{"formula": "amorphous SiO2/HfO2 interface modified by an oxide layer of 50 at.% La and 50 at.% Th on a cation basis", "xc": "ML-r²SCAN", "remark": "a learned potential made the glass; this method failed a lab check; the HfO2 is largely crystalline", "threshold voltage shift [V]": -0.51}